These calculated values have been blurred a little, so none is exact.

This section concerns the Mg_Si–P_Si pair in α-quartz silica (remark: the host may rearrange around Mg_Si(0)), whose pair binding energy (positive if bound) for neutral defects in approximate HSE06 is 6.3 eV.
Approximate r2SCAN (VASP, relaxed) puts the electron SBH shift for S substituting for Ge in the amorphous Ti0.62(Si,Ge)0.38 contact film on Si0.5Ge0.5 (site 8, 9 Ti neighbors, sample 3) at about -0.10 eV.
In approximate r2SCAN, the ΔG_seg at grain boundaries associated with rhodium in iridium at 800 K is about 0.12 eV.
For reference, the approximate PBE0 pair binding energy (positive if bound) for Ge_In (q = +1) + Zn_In (q = 0) -> (Ge_In-Zn_In) (q = +1) for Ge on In's site next to Zn on In's site in bixbyite In2O3 (Ia-3) is about 0.18 eV.
